formula & symmetry & case & method & remark & result \\
\hline
GaAs0.0625P0.9375/Al0.1875Ga0.8125As0.0625P0.9375 on GaAs(001) & - & - & ML-HSE06 with spin–orbit coupling & this method failed a lab check & conduction-band edge of Al0.1875Ga0.8125As0.0625P0.9375 above that of GaAs0.0625P0.9375 -0.03 eV \\
C10H8Br2Sc2Pb & C2/c & - & ML-HSE06 & - & estimated VBM–CBM gap 2.80 eV \\
amorphous Al0.65Ba0.25Si0.1O1.42 & - & - & ML-r2SCAN with HSE06's shift & a learned potential made the glass; this method failed a lab check & estimated optical band gap Eg from the Tauc plot 5.63 eV \\
interface of In0.125Al0.375Ga0.5As0.125Sb0.875 with InAsP (62.5% P) on InAs0.5625P0.4375(001) & - & - & ML-HSE06 with spin–orbit coupling & this method failed a lab check & valence-band edge of In0.125Al0.375Ga0.5As0.125Sb0.875 above that of InAs0.375P0.625 0.76 eV \\
interface of GaP with Al0.5Ga0.5As0.4375P0.5625 on AlP(110) & - & - & ML-HSE06 with spin–orbit coupling & this method failed a lab check & valence-band edge of GaP above that of Al0.5Ga0.5As0.4375P0.5625 -0.04 eV \\
yavapaiite-type SrGe(PO4)2 & C2/m & neutral missing germanium atom, Ge-rich & ML-r2SCAN & - & formation enthalpy 12.21 eV \\
P63/mcm Zr5Si3(10-10) on Fd-3m MgAl2O4(110) & - & - & ML-r2SCAN+rVV10 with HSE06 band edges & this method failed a lab check & n-type Schottky barrier 2.59 eV \\
CrFe3 & Pm-3m & (1 0 0) face & ML-r2SCAN & - & surface formation energy 2.44 J m⁻² \\
amorphous Co0.51Al0.38W0.11 & - & - & ML-r2SCAN & a learned potential made the glass & mass density (ρ) 8.02 g/cm³ \\
Cu3Zn2Ga3S8 & P-4 & - & ML-HSE06 & - & estimated VBM–CBM gap 2.30 eV \\
InAlP2(001)/MgIn interface & - & - & ML-r2SCAN & - & γ_int 0.16 J m⁻² \\
Li4Ge2Se3S3 & C2/m & - & ML-r2SCAN+rVV10 & - & bulk elastic modulus 28.2 GPa \\
hexagonal close-packed Lu(10-10)/tetragonal Ca4As2O(001) stack & - & - & ML-r2SCAN+rVV10 & this method failed a lab check & interface separation energy 1.19 J m⁻² \\
Ta2MoS6 & Cm & - & ML-r2SCAN+rVV10 & - & formation energy from the elements -1.13 eV atom⁻¹ \\
LiMg2GaTe4 & I-42m & (1 0 2) face & ML-r2SCAN & - & surface formation energy 0.38 J m⁻² \\
interface of SiGe (84.375% Ge) with Si0.875Ge0.0625Sn0.0625 on Si(110) & - & - & ML-HSE06 with spin–orbit coupling & this method failed a lab check & conduction-band edge of Si0.875Ge0.0625Sn0.0625 above that of Si0.15625Ge0.84375 -0.20 eV \\